Q: What does ML-r2SCAN+U shifted to the HSE06 gap give for CaNiH3CP2O10 (C2/c)?
A: The direct absorption onset at α = 10 μm⁻¹ is 6.84 eV.

Q: What does ML-r2SCAN+rVV10 give for a Ba3As2O8 (0001)/4H SiC (0001)A junction, lattice match 2?
A: The interfacial dipole shift is -3.71 eV.

Task: estimate the ML-r2SCAN shifted to the HSE06 gap result for Au2CoSc2Ca3O10 (Pbcm, no. 57).
Answer: long-wavelength refractive index 2.17

Task: estimate the ML-r2SCAN+rVV10 result for C10H12F8N2As (C2/c, no. 15).
Answer: energy difference between the first and second conduction bands 0.05 eV